Crystal  Symmetry  System  Functional  Remark  (0/−) charge transition level above the VBM [eV]
mullite-type Ga4Bi2O9  -  Pb dopant on a Bi site (Pb_Bi)  ML-HSE  further charges may be stable  1.08
AlAuS2  Cc  Al on the S site (Al_S)  ML-HSE  further charges may be stable  1.41
W2InAgO8  P2/c  Mg dopant on an In site (Mg_In)  ML-r2SCAN with HSE06 band edges  further charges may be stable  0.62
BeMg4Si5Ge2As10  C2/m  Ru dopant on a Mg site (Ru_Mg)  ML-HSE  further charges may be stable  0.97